Estimated by a model fitted to DFT

- wurtzite BeO [P63mc], Cu on Be's site next to N on O's site: estimated HSE Eb (positive = bound) for (Cu_Be–N_O)⁺² formed from Cu_Be⁺¹ + N_O⁺¹ 0.9 eV